Near room temperature, the ML-estimated elastic stiffness constant C44 of Tb3TaGa6O16 is 70 GPa.

Near room temperature, the ML-estimated highest phonon frequency of CrGaAg2S4 is 432 cm⁻¹.

Near room temperature, the ML-estimated total thermal conductivity of HoP0.5Nb0.5O4 is 5.3 W/(m K).

Near room temperature, the ML-estimated E_g of AuP2 is 1.45 eV.

Near room temperature, the ML-estimated E_g of YbMn2Bi2 is 0.99 eV.

Near room temperature, the ML-estimated formation enthalpy of CeSi3 is -0.33 eV/atom.

Near room temperature, the ML-estimated E_g of RbLaSiSe4 is 3.10 eV.

Near room temperature, the ML-estimated formation enthalpy of NiP2O6 is -2.25 eV/atom.